| Compound | Symmetry | System | Method | Remark | Result |
|---|---|---|---|---|---|
| In0.4375Ga0.5625As/In0.25Al0.6875Ga0.0625As on GaP(001) | - | - | ML-HSE06 + SOC | this method failed a lab check | electron barrier from the first layer into the second 0.1 eV |
| CsW$_{2}$ReTe$_{3}$ | P2$_{1}$/m, No. 11 | (001)-oriented surface | ML-r2SCAN+rVV10 | - | surface energy 0.3 J/m2 |
| WSe$_{2}$ (0001) covered by Ag$_{3}$Sn (001) | - | - | ML-r2SCAN+rVV10 with HSE06 band edges | this method failed a lab check | electron barrier 0.5 eV |
| CaZn$_{2}$P$_{2}$ | P-3m1, No. 164 | 300 K | ML-r²SCAN | - | isotopically pure lattice thermal conductivity 7 W/(m K) |
| O-terminated diamond (001)/Sb interface | - | - | ML-r2SCAN with HSE06 band edges | this method failed a lab check | electron barrier 2.9 eV |
| amorphous Sn44Hf39Ge12In5 oxide | - | - | ML-r2SCAN+rVV10 | a learned potential made the glass | formation energy -2.5 eV/atom |
| LiHg$_{2}$InTe$_{4}$ | I-42m, No. 121 | (102)-oriented surface | ML-r2SCAN+rVV10 | - | ionization energy 5.4 eV |
| orthorhombic BaTiO$_{3}$ (100) on top of BaGeF$_{6}$ (01-12) | - | - | ML-r2SCAN+rVV10 with HSE06 band edges | - | valence offset (film less substrate) 3.3 eV |
| Nb$_{2}$O$_{5}$ (diniobium pentoxide) | P2$_{1}$2$_{1}$2$_{1}$, No. 19 | (102)-oriented surface | ML-r²SCAN | - | ionization energy 7.5 eV |
| AgInS$_{2}$ (110) covered by Ta$_{3}$Al$_{2}$C (100) | - | - | ML-r2SCAN+rVV10 with HSE06 band edges | this method failed a lab check | electron barrier 0.1 eV |
| Ca$_{2}$CeZn$_{4}$Pd$_{4}$ | I-42m, No. 121 | - | ML-r²SCAN | - | formation energy -0.6 eV/atom |
| amorphous Hf82Ti9Zr9 oxide | - | - | ML-r²SCAN | a learned potential made the glass | static dielectric constant 20 |
| In$_{0.6875}$Al$_{0.25}$Ga$_{0.0625}$Sb/In$_{x}$Al$_{1-x}$Sb (x = 0.8125) interface, coherently strained to (110)-oriented InSb | - | - | ML-HSE06 + SOC | this method failed a lab check | hole barrier from the first layer into the second 0.0 eV |
| SrSi$_{2}$ (strontium disilicide) | I4$_{1}$/amd, No. 141 | - | ML-r2SCAN+rVV10 | - | bulk modulus 62 GPa |
| H-terminated diamond (110)/Y$_{5}$Si$_{3}$ interface | - | - | ML-r2SCAN with HSE06 band edges | this method failed a lab check | electron barrier 4.1 eV |
| SrSnO$_{3}$/SrHfO$_{3}$ interface, coherently strained to (001)-oriented SrHfO$_{3}$ | - | - | an ML model of a dielectric-dependent hybrid + SOC | this method failed a lab check | electron barrier from the first layer into the second 2.4 eV |